Estimated by a model fitted to DFT

surrogate r²SCAN+rVV10 gives a film of YRh2(111) on Pr2O2S(0001) (remark: this method failed a lab check: work of separation) an ideal work of separation of 1.61 J/m2.
surrogate r²SCAN+rVV10 gives a film of Ni(111) on NaI(100) (remark: this method failed a lab check: work of separation) an ideal work of separation of 0.65 J/m2.
surrogate r²SCAN+rVV10 predicts that a film of Pt(100) on RbHoO2(10-11) (remark: this method failed a lab check: work of separation) has an ideal work of separation of 0.83 J/m2.
surrogate r²SCAN+rVV10 predicts that a film of Pd2B(101) on HfSiO4(101) (remark: this method failed a lab check: work of separation) has an ideal work of separation of 1.19 J/m2.
surrogate r²SCAN+rVV10 gives a film of NbAs(103) on Ta2O5(110) (remark: this method failed a lab check: work of separation) an ideal work of separation of 0.76 J/m2.
surrogate r²SCAN+rVV10 predicts that a film of Dy(10-11) on Sr(0001) has an ideal work of separation of 1.23 J/m2.
surrogate r²SCAN+rVV10 gives a film of Ac(111) on Os(10-10) an ideal work of separation of 3.86 J/m2.
surrogate r²SCAN+rVV10 gives a film of TiGa3(101) on Nb5Te4(110) an ideal work of separation of 1.4 J/m2.